| crystal | space group | case | theory | remark | result |
|---|---|---|---|---|---|
| β-AlGaO₃/β-In₀.₂₅Al₀.₇₅GaO₃, (001) orientation, at the in-plane lattice constant of β-AlIn₀.₂₅Ga₀.₇₅O₃ | - | - | an ML model of a dielectric-dependent hybrid + SOC | this method failed a lab check | conduction band offset (β-Al₀.₇₅In₀.₂₅GaO₃ relative to β-AlGaO₃) -0.5 eV |
| amorphous As₃₀C₅Se₅₄S₁₁ | - | - | ML-r²SCAN+D3 | a learned potential made the glass | estimated bandgap energy with band tails omitted 1.8 eV |
| La5B6 | Cmmm | - | ML-r²SCAN, quasi-harmonic to first order | - | direction-averaged linear expansion coefficient α_L(300 K) computed with the r2SCAN functional 10 ppm/°C |
| β-Al1.25Ga0.75O3/β-Al1.5In0.25Ga0.25O3 on β-Al0.75In0.25GaO3(001) | - | - | an ML model of a dielectric-dependent hybrid + SOC | this method failed a lab check | conduction band offset (β-Al₁.₅In₀.₂₅Ga₀.₂₅O₃ relative to β-Al₁.₂₅Ga₀.₇₅O₃) -0.2 eV |
| LiGaTi₂O₆ | Cm | - | ML-PBEsol | without LO-TO splitting | ω_max(Γ) 777 cm-1 |
| In | I4/mmm | dilute solid solution of lanthanum | ML-r2SCAN | - | impurity solution energy relative to its pure element -1.9 eV |
| Sr₂IrO₃ | Immm | - | ML-r2SCAN | - | plasma energy ħω_p 3.5 eV |
| (BrO₂)SbF₆ | P2/c | - | ML-r²SCAN+rVV10 | - | effective mass of electrons 5 m_0 |
| (001)-oriented Mg₁₃Cu₁₅V₅ surface | Cm | - | ML-r2SCAN | - | Cl adsorption energy (r2SCAN) -2.1 eV |
| As(0001)/ML ZrNCl contact | - | - | ML-r²SCAN+rVV10 | - | unrelaxed W_sep 0.2 J m⁻² |
| Er₃MgV₇Si₆B₃ | P1 | - | ML-r²SCAN, quasi-harmonic to first order | - | direction-averaged linear expansion coefficient α_L(300 K) computed with the r2SCAN functional 8 ppm/°C |
| FeVF₆ | P1̄ | - | ML-r²SCAN+U and HSE06 | - | static k value 7 |
| (113)-oriented ZrMnPt₆ surface | P4/mmm | - | ML-r2SCAN | - | work function Φ 4.8 eV |
| SrScGa₆ | P4/mmm | - | ML-r2SCAN | - | ΔE_f -0.4 eV per atom |
| amorphous 63.9Al₂O₃·19.7SnO₂·16.4GeO₂ | - | - | ML-r²SCAN with HSE06's shift | a learned potential made the glass; this method failed a lab check | estimated Tauc band gap 4.2 eV |
| BeCu contact to Si(100), with Sn segregation | - | - | ML-r²SCAN with HSE06 band edges | this method failed a lab check | n-type SBH 0.5 eV |
| tetragonal KAlF₄(001)/trigonal MgCl₂(0001) interface | - | - | ML-r²SCAN+rVV10 with HSE06 band edges | - | valence band offset (KAlF₄ relative to MgCl₂) 1.1 eV |
| HfVO4 | Pca21 | neutral O vacancy, O-rich | ML-r2SCAN | - | E_f 4.4 eV |
| (012)-oriented GaMo₂Ru surface | Pmm2 | - | ML-RPBE | - | ΔE_ads(CH₃) at the RPBE level 0.3 eV |
| cubic MgSe₂(100)/cubic ScS(100) junction | - | - | ML-r²SCAN+rVV10 | this method failed a lab check | interfacial work of separation 1.2 J m⁻² |
| (110)-oriented Ta₂RaO₆ surface | Pbcn | - | ML-r2SCAN | - | ionization potential 5.9 eV |
| monolayer ZrNCl on Ru(10-11) | - | - | ML-r²SCAN+rVV10 | - | unrelaxed W_sep 0.5 J m⁻² |
| Mg₂ZnSeS₂ | Cmc2₁ | I_{Se} | ML-HSE06 | further charges may be stable | transition level ε(+/0) measured from the VBM 3.7 eV |
| Er₂Be₁₅FeCu₆S₂₂ | P2₁2₁2₁ | - | ML-r2SCAN | - | hole effective mass 5 m_0 |
| BiSn₄PTe₄ | R3m | - | ML-r²SCANh | - | ε_inf 32 |
| (100)-oriented SrTh₂H₆ surface | P4/nmm | - | an ML model of the study of adsorption in HSE06 (starting from r²SCAN's structures) | - | E_ads(H) from HSE06 -0.7 eV |
| amorphous SiO2/HfO2 with an oxide layer of 75% W and 25% P | - | - | ML-r2SCAN | a learned potential made the glass; this method failed a lab check; the HfO2 is largely crystalline | threshold-voltage change (ΔV_TH) -0.27 V |
| MgCu4Zn2 | I4/mmm | - | ML-r2SCAN | - | ΔE_f -0.1 eV per atom |
| Rb2YbTi9Nb4O15 | P4/mmm | - | ML-r2SCAN | - | G-modulus 101 GPa |
| Ba₂SnTe₄O₁₂ | C2/c | Hᵢ | ML-DD-RSH-CAM | further charges may be stable | transition level ε(+/0) measured from the VBM 4.0 eV |
| CaZn₄In₄Bi₃I₁₃ | I4̄ | - | ML-r2SCAN | - | high-frequency dielectric constant ε_∞ (r2SCAN) 6.1 |
| fcc Pt(111)/monoclinic InGa₃N₄(010) [wurtzite (11-20)] junction | - | - | ML-r²SCAN+rVV10 | this method failed a lab check | interfacial work of separation 2.5 J m⁻² |